1. Tl2Mo4O13 [P63]: ML-r2SCAN+rVV10 (remark: without LO-TO splitting) highest phonon wavenumber at q = 0 (without LO–TO splitting) 978 cm⁻¹
2. FeMgSiO₄ olivine: ML-r2SCAN+U (remark: without LO-TO splitting) highest phonon wavenumber at q = 0 (without LO–TO splitting) 981 cm⁻¹